1. Sn4Cu3CaO12 (P-6m2, No. 187): ML-r²SCAN cohesive energy 4.68 eV/atom